| Crystal | Symmetry | Case | Method | Remark | Result |
|---|---|---|---|---|---|
| orthorhombic SrCoPdAl5 | Imm2, #44 | - | ML-r²SCAN | - | plasma energy ħω_p 4.43 eV |
| cubic MgSe (100) with a rock-salt KF (100) overlayer | - | - | ML-r²SCAN+rVV10 | this method failed a lab check | ideal work of separation 0.43 J/m² |
| amorphous Ge20Ga14S37Te29 | - | - | ML-r²SCAN+D3 | a learned potential made the glass | energy of formation (E_form) -0.27 eV per atom |
| monoclinic LiNbO2F2 | P21/c, #14 | - | ML-r²SCAN | - | static dielectric constant κ 16.8 |
| tetragonal BaTiHO2 | P42/mmc, #131 | - | ML-r²SCAN | - | heat of formation -2.45 eV per atom |
| tetragonal Hf5Mn4Zn | P4/mmm, #123 | - | ML-r²SCAN | - | plasma energy ħω_p 3.10 eV |
| rhombohedral Nb7V6 (12-32) | R-3, #148 | - | ML-r²SCAN | - | vacuum work function 3.87 eV |
| monoclinic MgZn2WO6 | C2/c, #15 | Mg vacancy (Vac_Mg) diffusion, ion charge: 2, path: the easiest | ML-HSE06 on a learned potential's paths | - | migration energy 1.86 eV |
| orthorhombic NiGeAs (010) | Pmn21, #31 | - | ML-RPBE | - | carbon adsorption energy calculated with the RPBE functional 3.88 eV |
| LaMgAg4Al2 | R-3m | - | ML-r²SCAN | - | heat of formation -0.24 eV per atom |
| I4/mmm SnF4(001) on P-3m1 MgBr2(0001) | - | - | ML-r²SCAN+rVV10 with HSE06 band edges | - | barrier height for holes going from the film to the substrate -4.47 eV |
| Mg2Ge9Mo5O24 | C2221 | - | ML-r²SCAN+U | - | shear modulus of elasticity 44.0 GPa |
| amorphous La67Hf33 oxide | - | - | ML-r²SCAN | a learned potential made the glass | DC dielectric constant 23.9 |
| RbBiCoCl6 | P312 | - | ML-r²SCAN+U+rVV10 | - | electron effective mass m* 34 m_e |
| TaNi2Ga on Si (100) | - | - | ML-r²SCAN | - | interfacial energy σ 0.48 J/m² |
| (Nb,Eu)O_x-inserted amorphous SiO2/HfO2 (inserted cations: 75% Nb, 25% Eu) | - | - | ML-r²SCAN | a learned potential made the glass; this method failed a lab check; the HfO2 is largely crystalline | shift in threshold voltage -0.209 V |
| La10C2O3N5 | C2/m | - | ML-r²SCAN+rVV10 | - | predicted electronic band gap 0.00 eV |
| tetragonal K8MnBi2Te2 | P42bc, #106 | neutral Vac_Te, μ_Te at the Te-rich limit | ML-HSE06+D3 | - | defect formation enthalpy ΔH_f 3.93 eV |
| monoclinic Mg3ZnGa2GeN6 | C2/c, #15 | - | ML-r²SCAN+rVV10, quasi-harmonic to first order | - | r²SCAN orientation-averaged coefficient of linear thermal expansion at 300 K 5.8 10⁻⁶/K |
| tetragonal Ba4HfSiSe8 | P4212, #90 | - | ML-r²SCAN and r²SCAN+rVV10 | - | high-frequency dielectric constant 5.80 |
| In0.125Al0.875P–Al0.6875Ga0.3125As heterointerface on a (001) Al0.625Ga0.375P substrate | - | - | ML-HSE06 with spin–orbit coupling | this method failed a lab check | barrier height for electrons going from the first layer to the second layer 0.21 eV |
| rhombohedral SbI3 (0001) with an orthorhombic KNbO3 (100) overlayer | - | - | ML-r²SCAN+rVV10 | this method failed a lab check | ideal work of separation 0.25 J/m² |
| a-(BaO)0.598(Al2O3)0.149(ZrO2)0.253 | - | - | ML-r²SCAN+rVV10 | a learned potential made the glass | density (d) 4.90 g cm⁻³ |
| monoclinic SrSiO3 (10-1) on 4H SiC (11-20) | - | - | ML-r²SCAN+rVV10 with HSE06 band edges | - | barrier height for holes going from the film to the substrate -3.04 eV |